Surrogate-model predictions

* α-alumina, sulfur–hafnium defect pair (SO–HfAl): ML-predicted hybrid DFT (HSE06) pair binding energy ((Hf(Al)–S(O))^+2 from Hf(Al)^+1 + S(O)^+1, positive = bound) -0.26 eV
* HfZrO4 (Pc), Fe on Hf's site next to Mg on Zr's site, an ordered alloy: ML-hybrid DFT (HSE06) pair binding energy ((Fe(Hf)–Mg(Zr))^-4 from Fe(Hf)^-2 + Mg(Zr)^-2, positive = bound) -0.46 eV
* zinc-blende indium phosphide (F-43m), nitrogen–lithium defect pair (N(i)–Li(i)): ML-predicted hybrid DFT (HSE06) pair binding energy ((Li(i)–N(i))^+2 from Li(i)^+1 + N(i)^+1, positive = bound) 0.04 eV
* anatase TiO2 (I41/amd), Nb on Ti's site next to S on O's site: ML-estimated hybrid DFT (HSE06) pair binding energy ((Nb(Ti)–S(O))^+5 from Nb(Ti)^+1 + S(O)^+4, positive = bound) -0.42 eV
* c-boron nitride, sulfur–niobium defect pair (SN–NbB): estimated hybrid DFT (HSE06) pair binding energy ((Nb(B)–S(N))^+1 from Nb(B)^0 + S(N)^+1, positive = bound) 0.46 eV
* alpha-quartz germanium dioxide (P3_121), manganese–hafnium defect pair (MnGe–HfGe): ML-estimated hybrid DFT (HSE06) pair binding energy (neutral defects, positive = bound) 0.22 eV
* baddeleyite-type hafnium oxide, sodium–calcium defect pair (Na(i)–Ca(Hf)): ML-predicted hybrid DFT (HSE06) pair binding energy ((Ca(Hf)–Na(i))^+1 from Ca(Hf)^0 + Na(i)^+1, positive = bound) 0.25 eV
* w-aluminum nitride, nickel–hydrogen defect pair (Ni(i)–H(i)): ML-hybrid DFT (HSE06) pair binding energy (n-type limit, EF = Ec, positive = bound) 0.37 eV
* B1 magnesium oxide, manganese–phosphorus defect pair (Mn(i)–P(Mg)): surrogate hybrid DFT (HSE06) pair binding energy ((P(Mg)–Mn(i))^0 from P(Mg)^0 + Mn(i)^0, positive = bound) 2.5 eV
* wurtzite gallium nitride (P6_3mc), tin–barium defect pair (SnGa–BaGa): ML-hybrid DFT (HSE06) pair binding energy (n-type limit, EF = Ec, positive = bound) 0.42 eV
* monoclinic zirconia, chlorine–scandium defect pair (Cl(i)–Sc(Zr)): surrogate hybrid DFT (HSE06) pair binding energy ((Sc(Zr)–Cl(i))^-2 from Sc(Zr)^-1 + Cl(i)^-1, positive = bound) 0.17 eV
* silicon-I, tin–scandium defect pair (SnSi–ScSi): estimated hybrid DFT (HSE06) pair binding energy ((Sc(Si)–Sn(Si))^-1 from Sc(Si)^-1 + Sn(Si)^0, positive = bound) 0 eV
* rhombohedral lanthanum aluminate (R-3c), vacancy–boron defect pair (VAl–BAl): estimated hybrid DFT (HSE06) pair binding energy ((B(Al)–V(Al))^+1 from B(Al)^0 + V(Al)^+1, positive = bound) 0.64 eV
* alpha-quartz silica (P3_221), complex formed by an interstitial vanadium atom and the oxygen vacancy: ML-estimated hybrid DFT (HSE06) pair binding energy (EF = Ev + Eg/2, positive = bound) 0.91 eV
* 4H-silicon carbide, nitrogen–chlorine defect pair (NC–ClC): ML-hybrid DFT (HSE06) pair binding energy ((Cl(C)–N(C))^0 from Cl(C)^-1 + N(C)^+1, positive = bound) 0.79 eV
* CuAu-I ordered In0.5Ga0.5As, lutetium–calcium defect pair (LuIn–CaGa), ordered arrangement of the alloy atoms: ML-predicted hybrid DFT (HSE06) pair binding energy (neutral defects, positive = bound) -0.05 eV
* sinoite (disilicon dinitride oxide), molybdenum–iodine defect pair (MoSi–IN): estimated hybrid DFT (HSE06) pair binding energy ((I(N)–Mo(Si))^+1 from I(N)^+1 + Mo(Si)^0, positive = bound) 1.99 eV
* c-indium oxide, oxygen–carbon defect pair (O(i)–C(i)): ML-estimated hybrid DFT (HSE06) pair binding energy (n-type limit, EF = Ec, positive = bound) 2.2 eV
* 2H-WSe2 (P63/mmc), Na on W's site next to Zn on W's site: ML-hybrid DFT (HSE06) pair binding energy ((Na(W)–Zn(W))^-2 from Na(W)^-1 + Zn(W)^-1, positive = bound) 1.06 eV
* monoclinic IGZO (P2/m), cobalt–gallium defect pair (Co(i)–Ga(Zn)), ordered arrangement of the alloy atoms: ML-hybrid DFT (HSE06) pair binding energy (n-type limit, EF = Ec, positive = bound) -0.5 eV
* β-Ga2O3 (C2/m), Ti on Ga's site next to Y on Ga's site: ML-hybrid DFT (HSE06) pair binding energy (neutral defects, positive = bound) 0.04 eV
* zinc-blende gallium arsenide, zirconium–chlorine defect pair (ZrGa–ClAs): estimated hybrid DFT (HSE06) pair binding energy ((Cl(As)–Zr(Ga))^-1 from Cl(As)^0 + Zr(Ga)^+1 + 2 e⁻, positive = bound) 0.71 eV
* bixbyite scandium oxide, iodine–carbon defect pair (IO–CO): ML-estimated hybrid DFT (HSE06) pair binding energy ((C(O)–I(O))^+7 from C(O)^+6 + I(O)^+1, positive = bound) -0.66 eV
* cubic zinc telluride (F-43m), magnesium–silver defect pair (MgZn–AgZn): estimated hybrid DFT (HSE06) pair binding energy ((Ag(Zn)–Mg(Zn))^0 from Ag(Zn)^0 + Mg(Zn)^0, positive = bound) 0.06 eV
* cubic Y2O3 (Ia-3), vacancy of O next to interstitial C: ML-hybrid DFT (HSE06) pair binding energy ((V(O)–C(i))^+4 from V(O)^+2 + C(i)^+2, positive = bound) -0.24 eV